Predictions of a model fitted to DFT for known or invented materials (not first-principles results):

formula & space group & method & high-frequency relative permittivity \\
\hline
BaGeF4 & P4/nmm & ML-HSE06 hybrid DFT & 2.68 \\